leonardsenite (MgAlF5·2H2O) | ML-r²SCAN | average electron effective mass 0.6 mₑ
Ni with Ge in solid solution (450 K) | ML-r²SCAN | GB segregation free energy -0.4 eV
Al5Cd3Dy2 (C2/c) | ML-r²SCAN (remark: 4f levels left out) | estimated band gap 0.0 eV
a-ZrO2–ZnRe interface | ML-r²SCAN (remark: a learned potential made the glass; this method failed a lab check) | effective workfunction Φ_eff 3.9 eV
SrHfO3/YInxLu1−xO3 (x = 0.75) heterostructure, strained to Ca0.5Pb0.5HfO3 (001) | an ML model of a dielectric-dependent hybrid+SOC (remark: this method failed a lab check) | CBO (second layer − the first layer) -0.5 eV
BaCuLaTe3(101) slab (Pnma) | ML-r²SCAN+rVV10 | specific surface energy 0.5 J/m²
AlGaSb (P6_3/mmc), Al_i migration, path: the easiest | ML-r²SCAN on a learned potential's paths | diffusion barrier 0.3 eV
NbVWMo (F-43m) | ML-r²SCAN | plasma frequency 7.4 eV
β-NaFeO2-type LiGaO2(100)–Ni(111) interface | ML-r²SCAN+rVV10 with HSE06 band edges | barrier height Φ_Bn 1.8 eV
LuBiCl6 (C2), (10-1) surface, from the bulk band edges | ML-r²SCAN+rVV10 | ionization potential 8.0 eV
BaxPb1−xTiO3 (x = 0.5)/KNbO3 heterostructure, strained to SrTiO3 (001) | an ML model of a dielectric-dependent hybrid+SOC (remark: this method failed a lab check) | VBO (first layer − the second layer) 1.0 eV
BaSnO3(100) on a Mn2Au(001) substrate | ML-r²SCAN+rVV10 (remark: this method failed a lab check) | ideal work of separation (W_sep) 2.9 J/m²
AlAs1−xPx (x = 0.0625)/GaP heterostructure, strained to GaAs (110) | ML-HSE06+SOC (remark: this method failed a lab check) | VBO (first layer − the second layer) -0.3 eV
O6Ra3Te (P2_1/c) | ML-r²SCAN | high-frequency relative permittivity 3.8
DyLu2SbO7 (Cmcm) | ML-HSE06, on the structure from r²SCAN | high-frequency relative permittivity 3.8
Cs2PbCl6(110)/RbYS2(10-14) stack | ML-r²SCAN+rVV10 with HSE06 band edges | VBO (film − the substrate) -1.9 eV
a-Ti-Al-O-N (cation ratio Ti:Al = 96:4, N/(N+O) = 0.65) | ML-r²SCAN+rVV10 (remark: a learned potential made the glass) | mass density (ρ) 4.2 g/cm3
I-43d Sc4C3(100) on R-3m KLaS2(0001), fit 3 | ML-r²SCAN+rVV10 with HSE06 band edges | VBO (film − the substrate) 3.2 eV
Hf3Rh2Cu (P4/mmm) | ML-r²SCAN | plasma frequency 4.7 eV
Cd3Cl12Cs4Pb (Im-3m) | ML-r²SCAN+rVV10 | m_h 0.7 mₑ
a-Na–Sn–Te–S (16 at.% Na, 11 at.% Sn, 62 at.% Te and 11 at.% S) | ML-r²SCAN with HSE06's shift (remark: a learned potential made the glass; this method failed a lab check) | estimated optical band gap E_g from the Tauc plot 0.6 eV
amorphous Fe55B29Mo16 | ML-r²SCAN (remark: a learned potential made the glass; the modulus is about 15% above a fully relaxed glass's) | modulus of elasticity 199 GPa
NaPaO3 (Pnma) | ML-r²SCAN+rVV10 | low-frequency dielectric constant 20
I41/amd YSi2(001) on R-3m RbLaO2(10-14) | ML-r²SCAN+rVV10 with HSE06 band edges (remark: this method failed a lab check) | barrier height Φ_Bn 1.6 eV
La4OW2(103) slab (I4/mmm) | ML-r²SCAN | electron work function 2.6 eV
copper indium diselenide (I-42d), Cu vacancy (V_Cu) diffusion, ion charge: 1, path: the easiest | ML-r²SCAN on a learned potential's paths | diffusion barrier 1.1 eV
In2Se4Sr (Fddd), vanadium replacing Sr | ML-DD-RSH-CAM (remark: further charges may be stable) | (0/-1) defect level above the top of the valence band 2.2 eV
amorphous boron aluminum oxide (Al/(B+Al) = 0.47) | ML-r²SCAN with HSE06's shift (remark: a learned potential made the glass; this method failed a lab check) | estimated optical band gap E_g from the Tauc plot 6.8 eV
YPd3(111)/monoclinic HfO2(111) stack | ML-r²SCAN+rVV10 with HSE06 band edges (remark: this method failed a lab check) | barrier height Φ_Bn 1.7 eV
monolayer BiOI on Au(110) | ML-r²SCAN+rVV10 | W_ad (unrelaxed) 0.5 J/m²
antimony trisulfide (R-3m) | ML-r²SCAN+rVV10 | average electron effective mass 0.24 mₑ
Y3Rh2Si4 (C2/m) | ML-r²SCAN | estimated band gap 0.0 eV